Rough figures, taken from calculations and perturbed at random.

Result for P migration by the interstitial mechanism in HfO2 (Pca21, polar orthorhombic, charge +5), approximate r²SCAN level, energy barrier for migration along [0 0 1]: about 1.3 eV.
This section concerns the InP(100)–VNi<sub>2</sub> interface (remark: this method failed its lab check), whose hole barrier height in approximate r2SCAN with HSE06 band edges is about 1.14 eV.
The approximate HSE06 data give the energy barrier for migration along [0 0 1] for interstitial Li diffusion in rutile tin dioxide (1+ charge state) as 0.02 eV.
Checked the approximate HSE06 complex binding energy (positive means attraction) for Fermi level in the middle of the gap for a Ti<sub>Hf</sub>-Sr<sub>Hf</sub> pair in monoclinic hafnium oxide (P2<sub>1</sub>/c, monoclinic) and got 0.6 eV.
With exchange and correlation described by approximate r²SCAN, the complex binding energy (positive means attraction) for C<sub>Ga</sub><sup>1+</sup> + Li<sub>Ga</sub><sup>0</sup> ⇌ (C<sub>Ga</sub>–Li<sub>Ga</sub>)<sup>1+</sup> for a Li<sub>Ga</sub>-C<sub>Ga</sub> pair in gallium nitride is 1.14 eV.
The table lists the approximate r²SCAN energy barrier for migration along [1 0 1] for interstitial Ru diffusion in monoclinic zirconia (4+ charge state, unpaired electrons: 2) as 2.81 eV.
The value we adopt for the approximate HSE06 impurity energy difference (In<sub>0.5</sub>Al<sub>0.5</sub>P bulk minus In<sub>0.5</sub>Ga<sub>0.5</sub>P bulk) of Fe in place of Al, Ga or In at the interface of In0.5Al0.5P on In0.5Ga0.5P(001) (1.55×10¹⁴ per cm²) is 0.1 eV.
Using approximate r²SCAN, we find that the lowest obtained energy ΔE<sub>min</sub> at 3.42 Å defect spacing and charge 0, measured from the closest-pair configuration for N on O's site next to P on Ge's site in alpha-quartz GeO2 (P3121) is 0.60 eV.
If approximate r²SCAN is used for interfacial Ge occupying Al or Ga lattice sites in the Al<sub>0.25</sub>Ga<sub>0.75</sub>N/GaN(0001) heterostructure (areal density 0.95 × 10¹⁴ cm⁻²), the resulting E(solute at interface) − E(solute in bulk GaN) is about 0.07 eV.
Within the approximate r2SCAN (VASP, relaxed) approximation, the dopant segregation energy referenced to the bulk for Se for Si in plane 1 (site 3, with 2 Ti and 4 Si as neighbours) at a contact of amorphous Ti0.33Si0.67 on Si, sample 2 takes the value about -1.73 eV.
Going by approximate r²SCAN, the lowest obtained energy ΔE<sub>min</sub> at 4.37 Å defect spacing and charge -1, measured from the closest-pair configuration for a Sc<sub>Al</sub>-Ca<sub>Al</sub> pair in aluminum nitride should be -0.02 eV.
Property: impurity energy difference (In<sub>0.5</sub>Ga<sub>0.5</sub>As bulk minus InP bulk); system: interfacial N occupying As or P lattice sites in the In<sub>0.5</sub>Ga<sub>0.5</sub>As/InP(001) heterostructure (areal density 1.43 × 10¹⁴ cm⁻²); approximate HSE06 value: 0.01 eV.
